ML-r2SCAN+D3 predicts that amorphous Si14Ga13S73 (remark: a learned potential made the glass) has a predicted band gap excluding tail states of 2.14 eV.

ML-r2SCAN, quasi-harmonic to first order predicts that TaCrC2 (R-3m, #166) has a direction-averaged linear expansion coefficient αL(300 K) computed with the r2SCAN functional of 5.5 10⁻⁶/K.

ML-r2SCAN+U+rVV10 and HSE06 gives Li2Fe5O2F11 (C2/c, #15) a high-frequency dielectric constant of 2.93.

ML-r2SCAN gives a Pt3Os gate electrode on a-ZrO2, with 4.5 O/nm² at the interface (remark: a learned potential made the glass; this method failed a lab check) an effective work function of 5.53 eV.

ML-r2SCAN predicts that Li3SbSe4 (I41/a, #88) has a bulk elastic modulus of 24.3 GPa.

ML-HSE06 with spin–orbit coupling gives the AlGaN (37.5% Al)/InAlN (6.25% In) interface, strained to GaN (0001) (remark: this method failed a lab check) a band offset VBM(Al0.375Ga0.625N) − VBM(In0.0625Al0.9375N) of 0.27 eV.

ML-r2SCAN gives Bi2TeF4 (Cm, #8) an electron effective mass of 0.47 m₀.

ML-r2SCAN+rVV10 gives the Fm-3m NaCl(100)/Ia-3 Gd2O3(110) interface (remark: this method failed a lab check) a work of interfacial separation of 0.62 J m-2.

ML-r2SCAN+rVV10 with HSE06 band edges gives an As substitutional on Ge (As_Ge) in GeS2 (I41/acd, #142) (remark: further charges may be stable) an ε(+/0) − Ev of 1.74 eV.

ML-r2SCAN+rVV10 predicts that monolayer WS2 on Bi(01-12) has a rigid work of separation of 0.34 J m-2.

ML-r2SCAN predicts that the Ta(Li) alloy at 700 K has a free energy change per solute atom on segregation from the bulk to grain boundaries of -0.89 eV.

ML-r2SCAN+rVV10 predicts that P3121 Se(10-10) on Pnma SrCaGe(100) (remark: this method failed a lab check) has a work of interfacial separation of 1.77 J m-2.

ML-r2SCAN gives ReIrSi2 (P21) a ρ(300 K) of 88 micro-ohm cm.

ML-r2SCAN+rVV10 with HSE06 band edges predicts that the Pm-3m Ni3Si(100)/Pm-3m ScF3(100) interface (remark: this method failed a lab check) has a Schottky barrier to the conduction band of 2.49 eV.

ML-r2SCAN+rVV10 with HSE06 band edges predicts that a TaN(100) contact to GeS monolayer (remark: this method failed a lab check) has a Schottky barrier to the conduction band of 0.79 eV.

ML-r2SCAN predicts that the Ir(Ru) alloy at 700 K has a free energy change per solute atom on segregation from the bulk to grain boundaries of -0.07 eV.